Estimates, from a fitted model

# ML-estimated thermal expansion coefficient [10⁻⁶/K]; ML-estimated fusion temperature [kelvins]
MnAsTbSiO3: 8.3 1716
TmBr₃: 23.3 1174
Ti₀.₉₅Ta₀.₀₅Si₂: 11.0 1807
BNO₄: 30.3 501
YTe₁₃: 18.8 779
Ba₃Ca₂Ta₄CuO₁₆: 9.0 2011
Au₀.₆Rh₀.₄: 11.4 1513
BaY₂S₄: 11.7 1970